Provenance: each value below was estimated by a machine-learned model emulating the named method, and none was calculated or measured. Some random noise has been added.

For interstitial Na at the boundary between SiGe3(001) and a film of amorphous Y0.8Ta0.2O1.7 (remark: an idealized interface; a learned potential made the glass), the segregation energy (energy change on moving the dopant from inside the semiconductor to its most stable interface site) at the ML-r2SCAN level of theory is about -2.52 eV.
The value we adopt for the ML-r2SCAN best-site segregation energy of a single Ag interstitial at the interface that Si(110) forms with HfGa3 (remark: an idealized interface) is -1.81 eV.
This section concerns one In atom in place of a host Ge atom at the boundary between Ge(111) and a film of ZrSi (remark: an idealized interface), whose segregation energy (energy change on moving the dopant from inside the semiconductor to its most stable interface site) in ML-r2SCAN is -1.0 eV.
ML-HSE06 | the Li interstitial attached to a vacant site bordered by four C in substitutional positions in germanium | trapping energy (energy released when the neutral cluster binds one more neutral interstitial) | 3.0 eV
With ML-HSE06, the association energy (energy released on pairing, with all species neutral) for interstitial Hf adjacent to a single Hf interstitial in SiGe, ordered as zinc blende (the real alloy is random) is about 1.73 eV.
Within the ML-r2SCAN approximation, the dopant segregation energy (positive if the dopant prefers the semiconductor interior to every interface site) for Au2Ga on Ge(001) with an extra C atom between lattice sites at the interface (remark: an idealized interface) takes the value -2.2 eV.
What does ML-r2SCAN give for the bulk-to-interface transfer energy (dopant energy at the best interface site minus that in the semiconductor) of Sb on the Si sublattice placed at the BaSi-on-Si(001) interface (remark: an idealized interface)? about -1.9 eV.
The ML-r2SCAN functional places the bulk-to-interface segregation energy for a single Li interstitial at the boundary between Ge(111) and a film of TiC (rock salt) (remark: an idealized interface) at about -0.3 eV.
Density functional theory with ML-HSE06 puts the binding energy (drop in energy from two distant neutral defects to one neutral pair) for the nearest-neighbour configuration of vanadium at an interstitial site and Ti substituting for Ge in Ge (Fd-3m) at 1.6 eV.
Going by ML-HSE06, the binding energy (energy released when two neutral defects form a neutral pair) for an interstitial B atom directly beside Li at an interstitial site in germanium should be 1.1 eV.
In ML-r2SCAN, the segregation energy associated with an interstitial Ta atom sitting between the NbB2 film and the Si(110) surface (remark: an idealized interface) is about -2.6 eV.
The ML-HSE06 prediction for the binding energy (separated minus paired, all defects neutral) of the Ga-on-Si substitution and the B interstitial side by side in β-Si3N4 is about 5.22 eV.
For a system consisting of one Mo atom in an interstitial position at an interface site in the Ti3Cu4/Ge(001) stack (remark: an idealized interface), the ML-r2SCAN dopant segregation energy is -3.1 eV.
For Si at a site normally held by O and N at an interstitial site side by side in In2O3, the pair stabilization energy (energy saved by combining two neutral defects into a neutral complex) at the ML-HSE06 level of theory is about 4.1 eV.
